{"formula": "amorphous (HfO2)0.44(ZrO2)0.37(TeO2)0.19", "xc": "ML-r²SCAN+rVV10", "remark": "a learned potential made the glass", "dens. [g/cm3]": 7.07}
{"formula": "amorphous Pb4Ag69Te27", "xc": "ML-r²SCAN+rVV10", "remark": "a learned potential made the glass", "dens. [g/cm3]": 8.32}
{"formula": "amorphous (P2O5)0.739(SiO2)0.261", "xc": "ML-r²SCAN+rVV10", "remark": "a learned potential made the glass", "dens. [g/cm3]": 2.52}
{"formula": "amorphous In51Ca36Sn13 oxide", "xc": "ML-r²SCAN+rVV10", "remark": "a learned potential made the glass", "dens. [g/cm3]": 5.54}
{"formula": "amorphous As4Se96 (at.%)", "xc": "ML-r²SCAN+rVV10", "remark": "a learned potential made the glass", "dens. [g/cm3]": 4.19}
{"formula": "amorphous (SiO2)0.71(Al2O3)0.161(B2O3)0.129", "xc": "ML-r²SCAN+rVV10", "remark": "a learned potential made the glass", "dens. [g/cm3]": 2.25}
{"formula": "amorphous (Ga2O3)0.562(MgO)0.438", "xc": "ML-r²SCAN+rVV10", "remark": "a learned potential made the glass", "dens. [g/cm3]": 4.67}
{"formula": "amorphous Zr77Pb19Nb4 (at.%)", "xc": "ML-r2SCAN", "remark": "a learned potential made the glass", "dens. [g/cm3]": 7.58}
{"formula": "amorphous Co69Hf23Fe8 (at.%)", "xc": "ML-r2SCAN", "remark": "a learned potential made the glass", "dens. [g/cm3]": 10.89}
{"formula": "amorphous (SnO2)0.615(In2O3)0.183(SiO2)0.201", "xc": "ML-r²SCAN+rVV10", "remark": "a learned potential made the glass", "dens. [g/cm3]": 5.98}
{"formula": "amorphous Ge21Si9As8S62", "xc": "ML-r²SCAN+rVV10", "remark": "a learned potential made the glass", "dens. [g/cm3]": 2.67}
{"formula": "amorphous Ge26Si59Te15 (at.%)", "xc": "ML-r²SCAN+rVV10", "remark": "a learned potential made the glass", "dens. [g/cm3]": 4.06}
{"formula": "amorphous (ZnO)0.46(GeO2)0.3(SnO2)0.24", "xc": "ML-r²SCAN+rVV10", "remark": "a learned potential made the glass", "dens. [g/cm3]": 5.51}
{"formula": "amorphous (HfO2)0.969(Na2O)0.031", "xc": "ML-r²SCAN+rVV10", "remark": "a learned potential made the glass", "dens. [g/cm3]": 9.25}
{"formula": "amorphous Hf0.62Y0.22La0.16O1.228N0.388", "xc": "ML-r²SCAN+rVV10", "remark": "a learned potential made the glass", "dens. [g/cm3]": 8.08}
{"formula": "amorphous Co64Mg13Si23 (at.%)", "xc": "ML-r2SCAN", "remark": "a learned potential made the glass", "dens. [g/cm3]": 6.55}
{"formula": "amorphous Mg0.85Ta0.15O0.6N0.417", "xc": "ML-r²SCAN+rVV10", "remark": "a learned potential made the glass", "dens. [g/cm3]": 4.28}
{"formula": "amorphous As8Sb47Se45 (at.%)", "xc": "ML-r²SCAN+rVV10", "remark": "a learned potential made the glass", "dens. [g/cm3]": 5.42}
{"formula": "amorphous Co70Hf2B28 (at.%)", "xc": "ML-r2SCAN", "remark": "a learned potential made the glass", "dens. [g/cm3]": 8.44}
{"formula": "amorphous Ti41B45Ta14", "xc": "ML-r2SCAN", "remark": "a learned potential made the glass", "dens. [g/cm3]": 6.96}
{"formula": "amorphous Zn61Ga34In5 oxide", "xc": "ML-r²SCAN+rVV10", "remark": "a learned potential made the glass", "dens. [g/cm3]": 5.46}
{"formula": "amorphous (SiO2)0.726(Al2O3)0.229(Y2O3)0.045", "xc": "ML-r²SCAN+rVV10", "remark": "a learned potential made the glass", "dens. [g/cm3]": 2.69}
{"formula": "amorphous (Bi2O3)0.59(Ga2O3)0.31(In2O3)0.1", "xc": "ML-r²SCAN+rVV10", "remark": "a learned potential made the glass", "dens. [g/cm3]": 7.46}
{"formula": "amorphous Ni43Co42B15 (at.%)", "xc": "ML-r2SCAN", "remark": "a learned potential made the glass", "dens. [g/cm3]": 8.55}